| crystal | symmetry | method | reflectance R(λ_dip) [%] |
|---|---|---|---|
| Au9 Sc12 Sn1 Zn2 | R-3c | ML-r2SCAN | 35.7 |
| Ru3 Sc2 Sn2 | P-3m1 | ML-r2SCAN | 42.4 |
| Cu1 Sb1 Sc1 | P6₃mc | ML-r2SCAN | 42.2 |
| Ba2 Co1 Ga6 Pt1 | R-3m | ML-r2SCAN | 52.7 |